Estimates, from a fitted model

Here, Tm2Ge2S7 has an ML-estimated E_g of 2.30 eV.
It is known that Ag<sub>5</sub>CsP<sub>2</sub>Se<sub>8</sub> has an ML-estimated band gap of 1.6 eV.
NiN<sub>2</sub>, ML-estimated band gap: 0.22 eV (RT)
FeN<sub>2</sub>C<sub>1.99</sub>O<sub>0.01</sub>S<sub>2</sub>, ML-estimated energy gap: 3.3 eV (RT)